{"compound": "Ta-ended ε-TaN-structured TaN(0001) with a CuAu(101) overlayer", "method": "ML-r²SCAN+rVV10", "interfacial distance [Å]": 2.06}
{"compound": "AgMg(110) on Li2SiO3(100) (lithium metasilicate structure)", "method": "ML-r²SCAN+rVV10", "interfacial distance [Å]": 2.42}
{"compound": "B-ended MoB2(0001) with a Cr(110) overlayer", "method": "ML-r²SCAN+rVV10", "interfacial distance [Å]": 1.75}
{"compound": "HfGeO4(112) with a Cu(001) overlayer", "method": "ML-r²SCAN+rVV10", "interfacial distance [Å]": 1.50}
{"compound": "TiC(001) with a Pd(111) overlayer", "method": "ML-r²SCAN+rVV10", "interfacial distance [Å]": 1.98}
{"compound": "C-ended Ti3AlC(001) with a Cu(111) overlayer", "method": "ML-r²SCAN+rVV10", "interfacial distance [Å]": 1.90}
{"compound": "MgAl2O4(001) with a NiAl(110) overlayer", "method": "ML-r²SCAN+rVV10", "interfacial distance [Å]": 2.40}
{"compound": "YAlO3(010) with an Ag(111) overlayer", "method": "ML-r²SCAN+rVV10", "interfacial distance [Å]": 1.85}
{"compound": "HfSiO4(100) with an Ir(111) overlayer", "method": "ML-r²SCAN+rVV10", "interfacial distance [Å]": 2.04}
{"compound": "WO2(111) with an Ir(001) overlayer", "method": "ML-r²SCAN+rVV10", "interfacial distance [Å]": 1.80}
{"compound": "La(111) on Ti-ended Ti2AlN(0001) (211 MAX structure)", "method": "ML-r²SCAN+rVV10", "interfacial distance [Å]": 2.80}
{"compound": "LaScO3(001) with a Tl(0001) overlayer", "method": "ML-r²SCAN+rVV10", "interfacial distance [Å]": 2.52}
{"compound": "Sr-ended SrHfO3(010) with a Ce(001) overlayer", "method": "ML-r²SCAN+rVV10", "interfacial distance [Å]": 2.73}
{"compound": "TaN-ended tungsten carbide-structured TaN(10−11) with an Os(0001) overlayer", "method": "ML-r²SCAN+rVV10", "interfacial distance [Å]": 2.12}
{"compound": "graphite-structured C(0001) with a Zn(0001) overlayer", "method": "ML-r²SCAN+rVV10", "interfacial distance [Å]": 3.49}
{"compound": "TiSi(210) with an Au(111) overlayer", "method": "ML-r²SCAN+rVV10", "interfacial distance [Å]": 1.86}